# Neural-network predictions for known or invented materials

interface between GdSi2 and Ge(001) by ML-r2SCAN with HSE06 band edges (remark: this method failed a lab check; 4f levels left out) -> n-type SBH 0.37 eV
face-centered cubic Rh, Ba in dilute solid solution by ML-r2SCAN -> heat of solution ΔH_sol from the pure element 4.06 eV